Estimated by a model fitted to DFT

Calculations on the Al_Hf–As_Hf center in monoclinic hafnium oxide [P21/c, #14] with ML-predicted HSE yield a binding energy Eb (energy released on pairing) for Al_Hf^{0} + As_Hf^{1+} -> (Al_Hf-As_Hf)^{1+} of 0.47 eV.
Calculations on a vacancy of Zr next to interstitial F in monoclinic ZrO2 [P21/c] with ML-predicted HSE yield a binding energy Eb (energy released on pairing) for Fermi level at the conduction band minimum of 0.09 eV.
Calculations on the Ga_Ge–Ga_Ge center in argutite (germanium dioxide) with ML-estimated HSE yield a binding energy Eb (energy released on pairing) for Fermi level at the conduction band minimum of -0.44 eV.
Calculations on the Co_i–Na_i center in silicon with estimated HSE yield a binding energy Eb (energy released on pairing) for neutral pair from neutral constituents of 0.23 eV.
With ML-predicted HSE, we obtain for the Be_Ga–Ga_P center in gallium phosphide a binding energy Eb (energy released on pairing) for Be_Ga^{1-} + Ga_P^{1-} -> (Be_Ga-Ga_P)^{2-} of -0.2 eV.
With ML-estimated HSE, we obtain for the Te_Si–Zn_C center in beta-silicon carbide a binding energy Eb (energy released on pairing) for Fermi level at the conduction band minimum of 2.61 eV.
With ML-predicted HSE, we obtain for the I_O–P_Si center in α-quartz silica [P3221, #154] a binding energy Eb (energy released on pairing) for neutral pair from neutral constituents of 3.54 eV.
Calculations on the Mo_Ge–O_i center in germanium with estimated HSE yield a binding energy Eb (energy released on pairing) for neutral pair from neutral constituents of 0.33 eV.
With ML-HSE, we obtain for the Ag_Ge–O_Si center in zinc blende Si0.5Ge0.5 (ordered mixed crystal) a binding energy Eb (energy released on pairing) for Fermi level at the conduction band minimum of 1.36 eV.
Calculations on the As_Ti–N_O center in anatase titanium dioxide with ML-predicted HSE yield a binding energy Eb (energy released on pairing) for As_Ti^{1+} + N_O^{7+} -> (As_Ti-N_O)^{8+} of -0.27 eV.
Calculations on the W_Ga–Va_Ga center in gallium antimonide with ML-estimated HSE yield a binding energy Eb (energy released on pairing) for W_Ga^{1+} + Va_Ga^{3-} -> (W_Ga-Va_Ga)^{2-} of 0.74 eV.
Calculations on the C_O–Si_Sn center in rutile tin dioxide with ML-estimated HSE yield a binding energy Eb (energy released on pairing) for neutral pair from neutral constituents of 1.36 eV.
Calculations on the Se_As–Mn_i center in gallium arsenide with estimated HSE yield a binding energy Eb (energy released on pairing) for Se_As^{1+} + Mn_i^{0} -> (Se_As-Mn_i)^{1+} of 0.1 eV.
With ML-HSE, we obtain for Be on Ga's site next to La on Ga's site in β-Ga2O3 [C2/m] a binding energy Eb (energy released on pairing) for Be_Ga^{1+} + La_Ga^{0} -> (Be_Ga-La_Ga)^{1+} of 1.07 eV.
With ML-HSE, we obtain for Y on Ga's site next to interstitial Li in wurtzite GaN [P63mc] a binding energy Eb (energy released on pairing) for Y_Ga^{0} + Li_i^{1+} -> (Y_Ga-Li_i)^{1+} of 0.11 eV.
With ML-estimated HSE, we obtain for La on Al's site next to interstitial Cr in alpha-Al2O3 [R-3c] a binding energy Eb (energy released on pairing) for La_Al^{0} + Cr_i^{1-} -> (La_Al-Cr_i)^{1-} of 0.62 eV.